Surrogate-model predictions

Within surrogate HSE06, the complex formed by silicon-site scandium and silicon on the oxygen site in alpha-quartz silica is found to have an Eb (EF at the VBM, energy released on pairing) of 7.02 eV.